At the ML-r²SCAN level, a FeW/amorphous Al2O3 gate stack (remark: a learned potential made the glass) shows a unrelaxed work of separation of 2.45 J/m².

According to ML-r²SCAN, rhombohedral RbK2Al3F12 (space group R-3m) has a hole mass of 18.9 m_e.

According to ML-HSE06+SOC, the junction between In0.75Ga0.25As0.75P0.25 and Al0.875Ga0.125P0.6875Sb0.3125 on a (001) In0.3125Al0.6875As substrate (remark: this method failed a lab check) has a hole barrier from the first layer into the second of 0.13 eV.

According to ML-r2SCAN+rVV10, orthorhombic TlGeAsSe2(101) (space group Imm2) has a surface energy of 0.35 J/m2.

According to ML-r2SCAN+rVV10 with HSE06 band edges, R-3m TlBiS2(10-14) on Cmce FeSi2(110) has a valence offset (film less substrate) of -0.21 eV.

At the ML-r²SCAN level, orthorhombic Sr2Sc2Te5 (space group Pnma) shows an energy of formation of -1.66 eV/atom.

At the ML-r2SCAN+rVV10 level, monoclinic Rb3SmAs2S8 (space group P21) shows a shear modulus of 10.6 GPa.

At the ML-HSE06+SOC level, the junction between InAs and ZnxCd1−xSe (x = 0.5) on a (110) AlAs0.25Sb0.75 substrate (remark: this method failed a lab check) shows a hole barrier from the first layer into the second of 0.85 eV.

According to ML-HSE06, monoclinic Si3PCl (space group C2/m) has a predicted band gap of 1.39 eV.

At the ML-r²SCAN level, HfGeO4 (space group I41/a) shows an electronic permittivity by r2SCAN of 4.28.

At the ML-r2SCAN+rVV10 level, rhombohedral RbMg4AsP2 (space group R-3m) shows a hole mass of 0.95 m_e.

According to ML-r2SCAN with HSE06's shift, amorphous Ge40Si23Y21Ta16 oxide (remark: a learned potential made the glass; this method failed a lab check) has a predicted Tauc gap of 5.25 eV.

According to ML-HSE06+SOC, the junction between AlP1−xSbx (x = 0.4375) and AlAs1−xPx (x = 0.1875) on a (001) InP substrate (remark: this method failed a lab check) has an electron barrier from the first layer into the second of -0.08 eV.

According to ML-r2SCAN+rVV10, bilayer ThNBr (remark: this method failed a lab check) has a work of separation of 0.368 J/m².

According to ML-r2SCAN with hybrid band edges, the amorphous Y0.6Ta0.4O1.38N0.35/GaN insulator-semiconductor interface (remark: a learned potential made the glass; this method failed a lab check) has an electron barrier of 1.19 eV.

According to ML-r²SCAN, F and O on each other's sites in C12H7FO3 (space group P-1) (charge: 0) has an energy to exchange two nearby atoms of 1.66 eV.